Estimates, from a fitted model

Each compound, then its ML-estimated lattice constant a [ångströms]
LuPrGe (I4/mmm) = 4.311
Cu0.92Ag0.08Rh2Se4 (Fd-3m) = 10.58
Sr10As6SO24 (P-3) = 10.16
Co2Sr3I2O5 (I4/mmm) = 4.014
Hf1.0752Zr0.0448Ir0.98Sb0.9 (F-43m) = 6.269
Co2CrS6 (P42/mnm) = 6.051
Zr3NiCaMgO9 (R-3) = 5.486
ZrNa2TeO6 (R3) = 5.858
Co0.44Fe0.56Ge (P213) = 5.261
Au4Ni8Pr3 (P63mc) = 4.817
Sn6Au (R-3m) = 5.600
V0.98Nb0.02 (Im-3m) = 3.182
SnPd2 (I4/mcm) = 6.42
HgFe4BaO8 (P-31m) = 5.818
Sr1.9Ca0.1NH (R-3m) = 6.40
Sn4Cu8Ba3 (P63mc) = 5.018
Zn4Co9Dy (I4/mcm) = 7.58
AgInO1.65Te0.35 (I-42d) = 5.952
Ce0.45La8.55Sb16Br3 (P63/m) = 11.34
KBa4B3N6 (Im-3m) = 8.05
Lu0.79Er0.21VO4 (I41/amd) = 7.13
Ta6Sr3Ge4O26 (P-62m) = 8.21
CaFeBS3F2 (P63/m) = 7.59
CuSmSb2 (P4/nmm) = 4.291